Provenance: each value below was estimated by a machine-learned model emulating the named method, and none was calculated or measured. Some random noise has been added.

The table lists the surrogate r²SCAN+rVV10 relaxed separation work (lower of the values for leaving the impurity on the film or on the substrate) for Pb(001)/FeSi-structured RhSi(110) with an amount of C equivalent to 1.12 ML between film and substrate (remark: this method has passed no lab check, and failed one on pairs that react) as 1.0 J/m².
Next is Al3Sc(111) in contact with TiSi2(111) (C49 type) across an interface containing H impurities at 1.3e15 cm⁻² (remark: this method has passed no lab check, and failed one on pairs that react), where surrogate r²SCAN+rVV10 puts the separation energy per unit area (after relaxation, impurity kept on the side that minimizes the energy) at about 1.11 J/m².
The relaxed work of separation that surrogate r²SCAN+rVV10 assigns to the Fe(110)/rutile-structured ZnF2(110) boundary decorated with an amount of B equivalent to 0.57 ML (remark: this method failed a lab check: a work of adhesion's change between two substrates) is about 0.5 J/m².
The relaxed film-substrate work of separation for the TiN(001)/molybdenum disilicide-structured WSi2(001) boundary decorated with an amount of N equivalent to 1/2 ML (remark: this method has passed no lab check, and failed one on pairs that react), according to surrogate r²SCAN+rVV10, is about 0.5 J/m².
The separation energy per unit area (after relaxation, impurity kept on the side that minimizes the energy) for Cu(111) in contact with HfO2(111) (baddeleyite type) across an interface containing a sheet density of 8.2e14 Zr atoms per cm² (remark: this method failed a lab check: a work of adhesion's change between two substrates), according to surrogate r²SCAN+rVV10, is 2.6 J/m².
For an overlayer of Ni(001) on HfO2(101) (tetragonal zirconia type) with 4.5 atoms of C per square nanometre at the buried interface (remark: this method failed a lab check: a work of adhesion's change between two substrates), surrogate r²SCAN+rVV10 gives the relaxed separation energy per unit area as about 1.15 J/m².
Q: What is the surrogate r2SCAN meta-GGA work of separation for an overlayer of Cu(111) on Ta-terminated ε-Fe2N-structured Ta2N(0001) with 13.8 atoms of H per square nanometre at the buried interface (remark: not checked against measurements)? A: 1.7 J/m².
The relaxed work of adhesion that surrogate r2SCAN meta-GGA assigns to monoclinic tungsten trioxide-structured WO3(010) coated with Pd(111), with Zr at 0.59 monolayer coverage at the boundary (remark: not checked against measurements) is about 2.7 J/m².
With the surrogate r²SCAN+rVV10 functional, the relaxed separation energy per unit area for TaN(110) (rock salt type) covered first with an amount of N equivalent to 0.92 ML and then with CuAu(101) (remark: this method has passed no lab check, and failed one on pairs that react) works out to 0.87 J/m².
The surrogate r²SCAN+rVV10 number for the relaxed work of separation (impurity left on the energetically preferred surface) of La(111) in contact with anti-rutile-structured Ti2N(101) across an interface containing N at a dose of 1.1e15 cm^-2 (remark: this method has passed no lab check, and failed one on pairs that react) is 3.0 J/m².
